Estimates, from a fitted model

Table. ML-estimated band gap [electron volts].
Sr1.764H2.529I0.98Cl0.02, 3.3
SrAl1.4B0.6Se4, 3.5
Ba1.8Pb0.2MnAg1.86Se2O2, 1.2
Cs3Er2F9, 9.8
CoCu2(CAs)6, 1.9
EuCu1.98Co0.02SnO4, 1.8
Sr2ZnAg2Te2O2, 1.6
Cu0.96Al0.9Se2.04, 2.6
Li0.99Zn0.01Si1.95Ga0.05N3, 6.1
Cd0.86Hg0.14Se, 1.2
YMg2SbN4 (Pmn2_1), 2.6
CsGeTaO5, 4.2
Ba6PtO8, 2.3
Pb0.85Ir0.15F2, 3.6
ZnGaBTe4, 1.6
In2.9Ga0.1AsS3, 1.8
Li0.27Zn0.9Ge1.1Ga0.73N3, 3.1
Rb0.8Cs0.2I (Fm-3m), 5.7
AgGaSi0.9Ge0.1S4, 3.3
La2GeO4(CN2), 4.4
Ag2O4SiSr, 2.5
Tl1.92K0.08SbI6, 1.8
NdH1.92Cs0.08SeO5F, 5.3
Rb2Ba0.2Tl0.8Nb2Se11, 1.4